Surrogate-model predictions

ML-predicted HSE06 run on c-In2O3, single Al atom replacing In and one Ni atom in place of a host In atom side by side finished: Fermi-level-dependent binding energy at the conduction band's bottom = 0 eV
estimated HSE06 run on diamond cubic Si (Fd-3m), F interstitial in the first coordination shell of the Fe interstitial finished: equilibrium binding energy at mid-gap = 0.53 eV
surrogate HSE06 run on α-quartz GeO2 (P3121), Sc on Ge's site next to interstitial Li finished: complex binding energy for total charge 0 = 1.12 eV
ML-predicted HSE06 run on Hf0.5Zr0.5O2 in hafnia's polar orthorhombic form, with Hf and Zr in alternate (001) planes, Se in place of one O atom paired with a Cr atom at an interstitial site finished: charge-neutral pair binding energy = 0.59 eV
ML-HSE06 run on α-Al2O3, Ga_O-Ta_Al complex finished: reaction energy gain for Ga_O(-1) + Ta_Al(+2) → Ga_O–Ta_Al(+1) = 2.65 eV
ML-HSE06 run on beta-Ga2O3, nearest-neighbour configuration of Cl on the O sublattice and Li substituting for Ga finished: binding energy (positive if they attract) (Cl_O(+1) + Li_Ga(-2) → Cl_O–Li_Ga(-1)) = 1.67 eV
ML-HSE06 run on h-BN, cadmium atom occupying a boron site next to a Na_i interstitial finished: pair binding energy (Cd_B(-1) + Na_i(+1) → Cd_B–Na_i(0)) = 1.88 eV
surrogate HSE06 run on hafnon, HfSiO4, Sc occupying one Hf site and a single Y atom replacing Hf on neighbouring sites finished: fixed-charge binding energy (q = -1) = 0.08 eV
surrogate HSE06 run on β-Si3N4 (P63/m), extra K atom between lattice sites paired with the C-on-N substitution at nearest-neighbour distance finished: binding energy (positive if they attract) (C_N(0) + K_i(+1) → C_N–K_i(+1)) = 0.16 eV
ML-predicted HSE06 run on wurtzite ZnO (P63mc), B on Zn's site next to Mg on Zn's site finished: binding energy of the neutral pair = 0.04 eV
ML-estimated HSE06 run on wurtzite AlN, complex of a Fe atom occupying an Al site and Zr replacing an Al atom finished: energy gain upon Fe_Al(0) + Zr_Al(+1) → Fe_Al–Zr_Al(+1) = 0.09 eV
ML-predicted HSE06 run on zinc-blende SiGe (F-43m), B_Si-Na_i pair, an ordered alloy finished: binding energy, neutral complex from neutral partners = 1.44 eV
ML-estimated HSE06 run on InGaZnO4 (P2/m), nearest-neighbour pair of substitutional W on the Zn site and Hf on the Zn sublattice, an ordered alloy finished: binding energy (positive if they attract) (Hf_Zn(+2) + W_Zn(+4) → Hf_Zn–W_Zn(+6)) = -1.86 eV
estimated HSE06 run on tetragonal rutile SnO2, 1NN complex of Ta substituting for Sn with Cl occupying one O site finished: binding energy (positive if they attract) (Cl_O(+1) + Ta_Sn(+1) → Cl_O–Ta_Sn(+2)) = -0.48 eV
surrogate HSE06 run on wurtzite GaN, nearest-neighbor pair of a Ni interstitial and a C_N substitution finished: binding energy (Fermi level at the conduction band's bottom) = 0.38 eV
surrogate HSE06 run on HfO2 (Pca21), nearest-neighbour pair of Lu on the Hf sublattice and a single Ag atom replacing Hf finished: energy gain upon Ag_Hf(+1) + Lu_Hf(0) → Ag_Hf–Lu_Hf(+1) = 0.7 eV